Estimates from a network trained on simulations for possibly hypothetical materials.

According to ML-HSE06+SOC, the In$_x$Ga$_{1-x}$As (x = 0.4375)/AlP$_{1-x}$Sb$_x$ (x = 0.5625) heterojunction, pseudomorphic on InP(001) (remark: this method failed a lab check) has a band offset CBM(AlP$_{0.4375}$Sb$_{0.5625}$) − CBM(In$_{0.4375}$Ga$_{0.5625}$As) of 0.67 eV.

At the ML-HSE06+SOC level, the GaAs/MgS$_{1-x}$Se$_x$ (x = 0.1875) heterojunction, pseudomorphic on Ge(110) (remark: this method failed a lab check) shows a band offset CBM(MgS$_{0.8125}$Se$_{0.1875}$) − CBM(GaAs) of 0.48 eV.

At the ML-HSE06+SOC level, the In$_{0.6875}$Al$_{0.3125}$As$_{0.8125}$P$_{0.1875}$/MgSe$_{1-x}$Te$_x$ (x = 0.25) heterojunction, pseudomorphic on InAs$_{0.125}$P$_{0.875}$(001) (remark: this method failed a lab check) shows a band offset CBM(MgSe$_{0.75}$Te$_{0.25}$) − CBM(In$_{0.6875}$Al$_{0.3125}$As$_{0.8125}$P$_{0.1875}$) of 0.72 eV.

At the ML-HSE06+SOC level, the In$_{0.9375}$Ga$_{0.0625}$P$_{0.4375}$Sb$_{0.5625}$/InAs$_{1-x}$Sb$_x$ (x = 0.125) heterojunction, pseudomorphic on GaSb(001) (remark: this method failed a lab check) shows a band offset CBM(InAs$_{0.875}$Sb$_{0.125}$) − CBM(In$_{0.9375}$Ga$_{0.0625}$P$_{0.4375}$Sb$_{0.5625}$) of -0.50 eV.

According to ML-HSE06+SOC, the In$_{0.1875}$Al$_{0.6875}$Ga$_{0.125}$N/In$_x$Al$_{1-x}$N (x = 0.125) heterojunction, pseudomorphic on Al$_{0.1875}$Ga$_{0.8125}$N(0001) (remark: this method failed a lab check) has a band offset CBM(In$_{0.125}$Al$_{0.875}$N) − CBM(In$_{0.1875}$Al$_{0.6875}$Ga$_{0.125}$N) of 0.43 eV.

According to ML-HSE06+SOC, the Si$_{1-x}$Ge$_x$ (x = 0.15625)/Al$_x$Ga$_{1-x}$Sb (x = 0.4375) heterojunction, pseudomorphic on Ge(110) (remark: this method failed a lab check) has a band offset CBM(Al$_{0.4375}$Ga$_{0.5625}$Sb) − CBM(Si$_{0.84375}$Ge$_{0.15625}$) of 0.06 eV.

At the ML-HSE06+SOC level, the In$_x$Al$_{1-x}$P (x = 0.25)/In$_x$Ga$_{1-x}$P (x = 0.3125) heterojunction, pseudomorphic on GaAs(001) (remark: this method failed a lab check) shows a band offset CBM(In$_{0.3125}$Ga$_{0.6875}$P) − CBM(In$_{0.25}$Al$_{0.75}$P) of 0.31 eV.

According to ML-HSE06+SOC, the Al$_x$Ga$_{1-x}$As (x = 0.5)/Si heterojunction, pseudomorphic on Ge(001) (remark: this method failed a lab check) has a band offset CBM(Si) − CBM(Al$_{0.5}$Ga$_{0.5}$As) of -0.94 eV.

According to ML-HSE06+SOC, GaAs0.3125P0.6875/GaAs0.75P0.25 on InP(001) (remark: this method failed a lab check) has a band offset CBM(GaAs$_{0.75}$P$_{0.25}$) − CBM(GaAs$_{0.3125}$P$_{0.6875}$) of -0.07 eV.

At the ML-HSE06+SOC level, the In$_{0.625}$Al$_{0.375}$As$_{0.3125}$P$_{0.6875}$/In$_x$Ga$_{1-x}$As (x = 0.25) heterojunction, pseudomorphic on In$_{0.4375}$Ga$_{0.5625}$As(110) (remark: this method failed a lab check) shows a band offset CBM(In$_{0.25}$Ga$_{0.75}$As) − CBM(In$_{0.625}$Al$_{0.375}$As$_{0.3125}$P$_{0.6875}$) of -0.58 eV.

According to ML-HSE06+SOC, the In$_x$Ga$_{1-x}$As (x = 0.3125)/In$_x$Ga$_{1-x}$As (x = 0.0625) heterojunction, pseudomorphic on GaAs(110) (remark: this method failed a lab check) has a band offset CBM(In$_{0.0625}$Ga$_{0.9375}$As) − CBM(In$_{0.3125}$Ga$_{0.6875}$As) of 0.16 eV.

According to ML-HSE06+SOC, the Ge/AlAs$_{1-x}$P$_x$ (x = 0.75) heterojunction, pseudomorphic on AlAs$_{0.25}$P$_{0.75}$(001) (remark: this method failed a lab check) has a band offset CBM(AlAs$_{0.25}$P$_{0.75}$) − CBM(Ge) of -0.39 eV.

At the ML-HSE06+SOC level, In0.375Ga0.625As/Zn0.125Mg0.875S0.0625Se0.9375 on In0.75Al0.25P(001) (remark: this method failed a lab check) shows a band offset CBM(Zn$_{0.125}$Mg$_{0.875}$S$_{0.0625}$Se$_{0.9375}$) − CBM(In$_{0.375}$Ga$_{0.625}$As) of 0.83 eV.

At the ML-HSE06+SOC level, the GaAs$_{1-x}$P$_x$ (x = 0.4375)/GaAs heterojunction, pseudomorphic on Al$_{0.4375}$Ga$_{0.5625}$P(001) (remark: this method failed a lab check) shows a band offset CBM(GaAs) − CBM(GaAs$_{0.5625}$P$_{0.4375}$) of -0.11 eV.

According to ML-HSE06+SOC, the Hg$_x$Zn$_{1-x}$Te (x = 0.375)/MgS$_{0.0625}$Se$_{0.375}$Te$_{0.5625}$ heterojunction, pseudomorphic on CdTe(001) (remark: this method failed a lab check) has a band offset CBM(MgS$_{0.0625}$Se$_{0.375}$Te$_{0.5625}$) − CBM(Hg$_{0.375}$Zn$_{0.625}$Te) of 0.92 eV.

At the ML-HSE06+SOC level, InP/In0.875Ga0.125As0.9375P0.0625 on InP(001) (remark: this method failed a lab check) shows a band offset CBM(In$_{0.875}$Ga$_{0.125}$As$_{0.9375}$P$_{0.0625}$) − CBM(InP) of -0.43 eV.

At the ML-HSE06+SOC level, the InAs/GaP heterojunction, pseudomorphic on InP(110) (remark: this method failed a lab check) shows a band offset CBM(GaP) − CBM(InAs) of 0.33 eV.

At the ML-HSE06+SOC level, the AlAs/Al$_{0.8125}$Ga$_{0.1875}$As$_{0.375}$P$_{0.625}$ heterojunction, pseudomorphic on GaP(001) (remark: this method failed a lab check) shows a band offset CBM(Al$_{0.8125}$Ga$_{0.1875}$As$_{0.375}$P$_{0.625}$) − CBM(AlAs) of 0.04 eV.

At the ML-HSE06+SOC level, Al0.1875Ga0.8125As/Zn0.6875Mg0.3125S0.4375Te0.5625 on GaAs(110) (remark: this method failed a lab check) shows a band offset CBM(Zn$_{0.6875}$Mg$_{0.3125}$S$_{0.4375}$Te$_{0.5625}$) − CBM(Al$_{0.1875}$Ga$_{0.8125}$As) of 0.24 eV.

According to ML-HSE06+SOC, the In$_x$Ga$_{1-x}$As (x = 0.6875)/Zn$_x$Mg$_{1-x}$Se (x = 0.5) heterojunction, pseudomorphic on InP(110) (remark: this method failed a lab check) has a band offset CBM(Zn$_{0.5}$Mg$_{0.5}$Se) − CBM(In$_{0.6875}$Ga$_{0.3125}$As) of 0.77 eV.

According to ML-HSE06+SOC, the In$_x$Ga$_{1-x}$P (x = 0.0625)/Al$_x$Ga$_{1-x}$P (x = 0.9375) heterojunction, pseudomorphic on GaAs(001) (remark: this method failed a lab check) has a band offset CBM(Al$_{0.9375}$Ga$_{0.0625}$P) − CBM(In$_{0.0625}$Ga$_{0.9375}$P) of -0.36 eV.

According to ML-HSE06+SOC, the Hg$_x$Cd$_{1-x}$Se (x = 0.6875)/Hg$_{0.4375}$Cd$_{0.5625}$S$_{0.625}$Se$_{0.375}$ heterojunction, pseudomorphic on InP(001) (remark: this method failed a lab check) has a band offset CBM(Hg$_{0.4375}$Cd$_{0.5625}$S$_{0.625}$Se$_{0.375}$) − CBM(Hg$_{0.6875}$Cd$_{0.3125}$Se) of 0.33 eV.

At the ML-HSE06+SOC level, the Hg$_{0.5625}$Mg$_{0.4375}$S$_{0.625}$Se$_{0.375}$/In$_{0.25}$Al$_{0.125}$Ga$_{0.625}$As$_{0.125}$Sb$_{0.875}$ heterojunction, pseudomorphic on GaSb(001) (remark: this method failed a lab check) shows a band offset CBM(In$_{0.25}$Al$_{0.125}$Ga$_{0.625}$As$_{0.125}$Sb$_{0.875}$) − CBM(Hg$_{0.5625}$Mg$_{0.4375}$S$_{0.625}$Se$_{0.375}$) of 0.63 eV.

At the ML-HSE06+SOC level, the CdS$_{1-x}$Te$_x$ (x = 0.3125)/Zn$_{0.5}$Cd$_{0.5}$Se$_{0.6875}$Te$_{0.3125}$ heterojunction, pseudomorphic on GaAs(001) (remark: this method failed a lab check) shows a band offset CBM(Zn$_{0.5}$Cd$_{0.5}$Se$_{0.6875}$Te$_{0.3125}$) − CBM(CdS$_{0.6875}$Te$_{0.3125}$) of 0.36 eV.

According to ML-HSE06+SOC, the Zn$_{0.625}$Cd$_{0.375}$S$_{0.625}$Se$_{0.3125}$Te$_{0.0625}$/Zn$_x$Cd$_{1-x}$S (x = 0.4375) heterojunction, pseudomorphic on InP(001) (remark: this method failed a lab check) has a band offset CBM(Zn$_{0.4375}$Cd$_{0.5625}$S) − CBM(Zn$_{0.625}$Cd$_{0.375}$S$_{0.625}$Se$_{0.3125}$Te$_{0.0625}$) of -0.07 eV.

At the ML-HSE06+SOC level, the In$_x$Ga$_{1-x}$As (x = 0.5625)/Si heterojunction, pseudomorphic on GaAs(110) (remark: this method failed a lab check) shows a band offset CBM(Si) − CBM(In$_{0.5625}$Ga$_{0.4375}$As) of -0.04 eV.

At the ML-HSE06+SOC level, In0.5Al0.5As/Cd0.875Mg0.125S0.8125Se0.1875 on GaAs(110) (remark: this method failed a lab check) shows a band offset CBM(Cd$_{0.875}$Mg$_{0.125}$S$_{0.8125}$Se$_{0.1875}$) − CBM(In$_{0.5}$Al$_{0.5}$As) of -0.53 eV.

According to ML-HSE06+SOC, the AlAs$_{1-x}$P$_x$ (x = 0.125)/In$_{0.3125}$Al$_{0.5625}$Ga$_{0.125}$As heterojunction, pseudomorphic on GaAs(110) (remark: this method failed a lab check) has a band offset CBM(In$_{0.3125}$Al$_{0.5625}$Ga$_{0.125}$As) − CBM(AlAs$_{0.875}$P$_{0.125}$) of 0.10 eV.

According to ML-HSE06+SOC, the In$_{0.25}$Ga$_{0.75}$As$_{0.75}$Sb$_{0.25}$/In$_{0.4375}$Ga$_{0.5625}$As$_{0.75}$Sb$_{0.25}$ heterojunction, pseudomorphic on Si(110) (remark: this method failed a lab check) has a band offset CBM(In$_{0.4375}$Ga$_{0.5625}$As$_{0.75}$Sb$_{0.25}$) − CBM(In$_{0.25}$Ga$_{0.75}$As$_{0.75}$Sb$_{0.25}$) of -0.13 eV.

At the ML-HSE06+SOC level, the Si$_{1-x}$Ge$_x$ (x = 0.875)/In$_{0.0625}$Al$_{0.1875}$Ga$_{0.75}$As heterojunction, pseudomorphic on In$_{0.425}$Ga$_{0.575}$As(001) (remark: this method failed a lab check) shows a band offset CBM(In$_{0.0625}$Al$_{0.1875}$Ga$_{0.75}$As) − CBM(Si$_{0.125}$Ge$_{0.875}$) of 0.14 eV.

According to ML-HSE06+SOC, the GaAs/In$_x$Ga$_{1-x}$As (x = 0.9375) heterojunction, pseudomorphic on GaSb(001) (remark: this method failed a lab check) has a band offset CBM(In$_{0.9375}$Ga$_{0.0625}$As) − CBM(GaAs) of -0.19 eV.

At the ML-HSE06+SOC level, the In$_{0.5}$Ga$_{0.5}$As$_{0.9375}$Sb$_{0.0625}$/In$_x$Al$_{1-x}$As (x = 0.625) heterojunction, pseudomorphic on In$_{0.5}$Ga$_{0.5}$As(001) (remark: this method failed a lab check) shows a band offset CBM(In$_{0.625}$Al$_{0.375}$As) − CBM(In$_{0.5}$Ga$_{0.5}$As$_{0.9375}$Sb$_{0.0625}$) of 0.34 eV.